Rough figures, taken from calculations and perturbed at random

α-Al2O3 (R-3c), nearest-neighbor pair of Zn on the Al site and Y substituting for Al by approximate HSE06 -> +2/+1 level, VBM-referenced 0.02 eV
monoclinic HfO2, 1NN complex of the O_i defect with substitutional Ti on the Hf site by approximate HSE06 -> E(-3/-4) − E_VBM 5.9 eV